crystal; space group; system; theory; remark; VBM depth below vacuum [eV]
Rb₄U₅O₁₆Cl₂(110) surface; P2₁/c, monoclinic; -; ML-r2SCAN; -; 5.86
Ca₂BeSe₃(530) surface; Cmc2₁, orthorhombic; -; ML-r²SCAN+rVV10; -; 5.29
La₂BiRhO₆(010) surface; P2₁/c, monoclinic; -; ML-r2SCAN; -; 4.39
elpasolite Rb₂NaFeF₆(100) surface; -; -; ML-r²SCAN+U; -; 6.07
CaAcGaZrO₆(211) surface; P4/nmm, tetragonal; -; ML-r2SCAN; -; 5.74
Ca5NpBe2N7; P-3m1; (10-11) surface; ML-r2SCAN; -; 2.74
RbZnScS₃(010) surface; Cmcm, orthorhombic; -; ML-r²SCAN+rVV10; -; 3.02
HgAl₂SiO₆(100) surface; P2₁/c, monoclinic; -; ML-r²SCAN+rVV10; -; 6.94
Ba2MgHfSe5; Cmc21; (110) surface; ML-r²SCAN+rVV10; -; 5.05
Pr6ErGaN4O6; P63/m; (10-10) surface; ML-r2SCAN; 4f levels left out; 3.66
SrAl4O7; C2/c; (111) surface; ML-r2SCAN; -; 5.78
LiAuSe₂(100) surface; C2/m, monoclinic; -; ML-r²SCAN+rVV10; -; 5.67
MgCdTa4O12; Cmmm; (010) surface; ML-r2SCAN; -; 7.55
lanthanum aluminium oxide (LaAlO₃); C2/c, monoclinic; (11-1) face; ML-r2SCAN; -; 5.96
Cu(BrO3)2; Fdd2; (100) surface; ML-r2SCAN; -; 7.38
AgYS₂(102) surface; P2₁/c, monoclinic; -; ML-r2SCAN; -; 5.37
Y₄In₄O₁₁(111) surface; P1, triclinic; -; ML-r2SCAN; -; 4.89
SrErAl₃GeO₃I₄(100) surface; Pc, monoclinic; -; ML-r2SCAN; 4f levels left out; 4.94
Mg₂Al₂CdAg₂Te₇(113) surface; P-1, triclinic; -; ML-r2SCAN; -; 5.56
CuAsF₅(101) surface; P-1, triclinic; -; ML-r²SCAN+rVV10; -; 7.77
Mg₃B₂N₄(021) surface; Pmm2, orthorhombic; -; ML-r2SCAN; -; 4.24
Pt₂Y₂O₇(100) surface; C2/c, monoclinic; -; ML-r2SCAN; -; 4.08
CsTaSe₅(101) surface; P2₁/c, monoclinic; -; ML-r2SCAN; -; 4.39
Y₇TcSi₈O₂₈(20-1) surface; P1, triclinic; -; ML-PBEsol; -; 4.76
K₃AgTa₂Nb₂O₁₂(100) surface; Pn-3, cubic; -; ML-r2SCAN; -; 4.45
CoIn(BO3)2; R-3; (10-14) surface; ML-r²SCAN+U; -; 7.08
strontium thiocyanate (Sr(SCN)₂); C2/c, monoclinic; (100) face; ML-r2SCAN; -; 6.85
LiHgAsO₄(001) surface; Imma, orthorhombic; -; ML-r2SCAN; -; 7.11
CaVCuO₄(001) surface; Pnma, orthorhombic; -; ML-r²SCAN+rVV10; -; 5.25
Fe₁₄CuSiO₁₈(011) surface; P-1, triclinic; -; ML-r²SCAN+U; -; 4.61
BaMg₂As₂(103) surface; I4/mmm, tetragonal; -; ML-r²SCAN+rVV10; -; 3.79
Cd2ZnS3; Cc; (010) surface; ML-r²SCAN+rVV10; -; 6.30